Surrogate-model predictions

[surrogate HSE06 hybrid DFT] 3C-SiC, Be on the Si site neighboring Te on the C site (BeSi–TeC): pairing energy (p-type limit, E_F = E_v, energy released on pairing) = 1.99 eV
[surrogate r2SCAN meta-GGA] tetragonal ZrO₂, Pd diffusing interstitially, q=+2: migration barrier = 2.16 eV
[ML-predicted HSE06 hybrid DFT] theta-Al₂O₃, C on the Al site neighboring S on the O site (CAl–SO) (remark: shallow levels aren't counted): ε(+/3+) − E_v = 0.97 eV
[ML-estimated HSE06 hybrid DFT] wurtzite GaN, K on the Ga site neighboring Mg on the Ga site (KGa–MgGa): pairing energy ((K_Ga-Mg_Ga)[0] from K_Ga[+] + Mg_Ga[-], energy released on pairing) = 0.82 eV
[surrogate HSE06 hybrid DFT] wurtzite ZnO, Se on the O site neighboring a Zn vacancy (SeO–VZn): pairing energy ((Se_O-V_Zn)[-] from Se_O[0] + V_Zn[-], energy released on pairing) = 1.8 eV
[estimated HSE06 hybrid DFT] cubic MgO (space group Fm3̄m), Be on the Mg site neighboring C on the O site (BeMg–CO) (remark: shallow levels aren't counted): acceptor ionization energy (-/0) = 3.57 eV
[ML-HSE06 hybrid DFT] monoclinic HfO₂, Ag on the Hf site neighboring C on the O site (AgHf–CO): pairing energy ((Ag_Hf-C_O)[2-] from Ag_Hf[3-] + C_O[+], energy released on pairing) = 1.93 eV
[ML-HSE06 hybrid DFT] hexagonal BN, As on the B site neighboring Li on the B site (AsB–LiB): pairing energy ((As_B-Li_B)[2-] from As_B[0] + Li_B[2-], energy released on pairing) = 0.64 eV
[surrogate HSE06 hybrid DFT] wurtzite AlN, O on the N site neighboring Sn on the Al site (ON–SnAl): pairing energy ((O_N-Sn_Al)[2-] from O_N[-] + Sn_Al[-], energy released on pairing) = 1.76 eV
[surrogate HSE06 hybrid DFT] bixbyite In2O3 (space group Ia-3), As on O's site next to S on O's site: pairing energy (n-type limit, E_F = E_c, energy released on pairing) = 0.35 eV
[ML-r2SCAN meta-GGA] rhombohedral LiTaO₃, Sn diffusing interstitially, q=+4: migration barrier = 2.96 eV
[ML-predicted HSE06 hybrid DFT] wurtzite BeO, As on the O site neighboring Cd on the Be site (AsO–CdBe): pairing energy (neutral defects, energy released on pairing) = 0.6 eV
[surrogate HSE06 hybrid DFT] anatase TiO₂, Ge diffusing interstitially, q=+2: migration barrier = 1.02 eV
[ML-estimated HSE06 hybrid DFT] hexagonal La2O3 (space group P-3m1), N on O's site next to Te on O's site: pairing energy ((N_O-Te_O)[5+] from N_O[3+] + Te_O[2+], energy released on pairing) = 1.29 eV
[ML-estimated HSE06 hybrid DFT] monoclinic HfZrO₄ (space group Pc), Te on the O site neighboring Cu in an interstitial position (Te_O–Cuᵢ), an ordered alloy: pairing energy ((Te_O-Cuᵢ)[-] from Te_O[0] + Cuᵢ[-], energy released on pairing) = 0.87 eV
[ML-estimated HSE06 hybrid DFT] alpha-quartz SiO₂, Ga on the Si site neighboring Zn on the Si site (GaSi–ZnSi): pairing energy ((Ga_Si-Zn_Si)[-] from Ga_Si[-] + Zn_Si[0], energy released on pairing) = 0.87 eV